ML-DFT-HSE06 predicts that substitutional arsenic on the sulfur site in InPS4 (No. 82) (remark: further charges may be stable) has an acceptor level (0/-1) above Ev of 1.90 eV.

ML-r2SCAN with HSE06 band edges predicts that substitutional nitrogen on the oxygen site in La2O2(O2) (No. 12) (remark: further charges may be stable) has an acceptor level (0/-1) above Ev of 2.70 eV.

ML-DFT-r2SCAN gives a solid solution of magnesium in copper at a temperature of 600 K a free energy of grain boundary segregation of -0.46 eV.

ML-DFT-HSE06 predicts that the protactinium thallium ruthenium fluoride Pa2Tl16Ru3F32 (No. 1) has a predicted electronic band gap of 2.27 eV.

ML-DFT-r2SCAN predicts that amorphous SiO2/HfO2 with an oxide layer of 50% In and 50% V (remark: a learned potential made the glass; this method failed a lab check; the HfO2 is largely crystalline) has a threshold voltage shift ΔVth of -0.144 V.

ML-DFT-r2SCAN predicts that CoTa on amorphous Al2O3 with 4.5 O/nm² between them (remark: a learned potential made the glass) has an unrelaxed work of separation of 2.48 J m⁻².

ML-r2SCAN+rVV10 with HSE06 band edges predicts that monolayer ZrS2 on TiS2 (remark: this method failed a lab check) has an electron injection barrier of 0.86 eV.

ML-r2SCAN+rVV10 with HSE06 band edges predicts that the rhombohedral Sb2Te3(0001)/orthorhombic InS(010) interface has a valence band discontinuity ΔEv (positive if higher in the film) of 1.52 eV.